Rough figures, taken from calculations and perturbed at random

4H-SiC, boron substitutional on carbon neighboring a boron substitutional on silicon; approximate HSE06; binding energy for neutral defects (energy released on pairing) 1.44 eV
alpha-quartz SiO₂ in P3₂21, arsenic substitutional on silicon neighboring fluorine at an interstitial site; approximate HSE06 (remark: F_i(+1) can rearrange into a lower defect; F_i can rearrange into a lower defect); binding energy for p-type limit, EF = Ev (energy released on pairing) -0.93 eV
wurtzite GaN, diffusion of interstitial cobalt, q=+2, unpaired electrons: 3; approximate HSE06; ΔEm for migration in the (0 0 1) plane 1.32 eV
zincblende GaP, diffusion of the S_{P}-V_{P} complex, q=-2; approximate HSE06; barrier to long-range migration in three dimensions 2.8 eV
HfZrO₄ in Pc, lanthanum substitutional on hafnium neighboring a nitrogen substitutional on oxygen, an ordered alloy; approximate HSE06; binding energy for (La_{Hf}-N_{O})[0] from La_{Hf}[-1] + N_{O}[+1] (energy released on pairing) 0.23 eV
monoclinic ZrO2 in P21/c, Si on Zr's site next to Ta on Zr's site; approximate HSE06; binding energy for (Si_{Zr}-Ta_{Zr})[+2] from Si_{Zr}[+1] + Ta_{Zr}[+1] (energy released on pairing) 0.01 eV
α-Al2O3 in R-3c, Hf on Al's site next to a vacancy of O; approximate HSE06; trap level Et − Ev (+2/+1) 3.45 eV
Rh in Fm-3m, C migration by the interstitial mechanism, fcc; approximate r2SCAN; barrier to long-range migration in three dimensions 1.34 eV
bixbyite In₂O₃ in Ia3̄, magnesium substitutional on indium neighboring fluorine at an interstitial site; approximate HSE06 (remark: Mg_In–F_i can rearrange into a lower defect); trap level Et − Ev (-1/-2) 1.38 eV
beta-Ga2O3 in C2/m, Ge on Ga's site next to Zn on Ga's site; approximate HSE06; trap level Et − Ev (+1/0) 0.29 eV
zincblende AlAs, diffusion of interstitial silicon, q=0; approximate HSE06 (remark: At the highest saddle the closed shell isn't the lowest electronic state; If the spin changes on the way, to 2 unpaired electrons, the barrier in r2SCAN could be as low as 0.52 eV); barrier to long-range migration in three dimensions 0.84 eV
ZnO in P63mc, Pt migration by the interstitial mechanism, wurtzite, charge +1, unpaired electrons: 1; approximate r2SCAN; ΔEm for migration in the (0 0 1) plane 0.51 eV